Within ML-r²SCAN, crystalline MgWN₂ on a-Al₂O₃, with 4.5 interfacial O atoms per nm² (remark: a learned potential made the glass) is found to have an unrelaxed Wad of 4.13 J m⁻².
Within ML-r²SCAN, crystalline HfWC₂ on a-HfSiO₄, with 7 interfacial O atoms per nm² (remark: a learned potential made the glass) is found to have an unrelaxed Wad of 1.58 J m⁻².
Within ML-r²SCAN, FeLu on a-SiO₂ (remark: a learned potential made the glass) is found to have an unrelaxed Wad of 2.16 J m⁻².
AgCu on a-Al₂O₃ was studied in ML-r²SCAN (remark: a learned potential made the glass), where its unrelaxed Wad equals 0.68 J m⁻².
Within ML-r²SCAN, crystalline NbTiC₂ on a-HfO₂, with 4.5 interfacial O atoms per nm² (remark: a learned potential made the glass) is found to have an unrelaxed Wad of 3.27 J m⁻².
Within ML-r²SCAN, ZrSb on a-HfO₂ (remark: a learned potential made the glass) is found to have an unrelaxed Wad of 1.50 J m⁻².
crystalline Hf₃WN₄ on a-HfSiO₄, with 7 interfacial O atoms per nm² was studied in ML-r²SCAN (remark: a learned potential made the glass), where its unrelaxed Wad equals 3.69 J m⁻².
Within ML-r²SCAN, Re3Lu on amorphous Al2O3 with 2 O/nm² between them (remark: a learned potential made the glass) is found to have an unrelaxed Wad of 3.12 J m⁻².